Crystal	Symmetry	Theory	Result
monoclinic C8H7ClO	Cc	ML-r2SCAN+rVV10	DOS effective mass m*_DOS (holes) 8.7 m0
trigonal Co6Ca2RaP6O24	P3221	ML-r2SCAN+U	E(next same-spin CB) − E(lowest CB) 0.02 eV